Estimates for ideal, clean interfaces

crystal & method & remark & ideal work of separation [J/m²] \\
\hline
P63/mmc Ti3AlC2(0001) on Im-3m Nb(110) & ML-r2SCAN+rVV10 & - & 4.28 \\
I4/mmm WSi2(101) on P-421m BaS3(100) & ML-r2SCAN+rVV10 & this method failed a lab check: work of separation & 1.51 \\
Fm-3m RbCl(100)/P4$_{1}$2$_{1}$2 TeO$_{2}$(101) stack & ML-r2SCAN+rVV10 & - & 0.4 \\
P6$_{3}$/mmc Ru(0001)/Pm-3m HoRh(100) stack & ML-r2SCAN+rVV10 & - & 4.35 \\
R-3c Ni$_{3}$C(10-14)/P6$_{3}$mc BeO(10-10) stack & ML-r2SCAN+rVV10 & this method failed a lab check: work of separation & 1.53 \\
Pm-3m CoGa(110) on Fm-3m Ir(111) & ML-r2SCAN+rVV10 & - & 4.67 \\
P-62m TaN(11-20) on I4/mcm CuAl2(211) & ML-r2SCAN+rVV10 & - & 2.14 \\
Im-3m K(100)/P6$_{3}$/mmc Ru(0001) stack & ML-r2SCAN+rVV10 & - & 1.27 \\
Ce(001) on NaCl(001) (rock salt structure) & ML-r2SCAN+rVV10 & this method failed a lab check: a work of adhesion's change between two substrates & 0.38 \\
Pnma Ni$_{2}$Ge(101)/I4/mmm In(101) stack & ML-r2SCAN+rVV10 & - & 2.12 \\
R-3m Y$_{2}$C(0001)/R-3m RbHoO$_{2}$(0001) stack & ML-r2SCAN+rVV10 & this method failed a lab check: work of separation & 0.24 \\
R-3m Bi$_{3}$Se$_{4}$(0001)/P6$_{3}$/mmc Mg(10-11) stack & ML-r2SCAN+rVV10 & - & 1.89 \\